Surrogate-model predictions

{"formula": "film of ZrTe (112̄0) on Ga (100)", "xc": "estimated r²SCAN+rVV10", "work of separation [J m-2]": 1.3}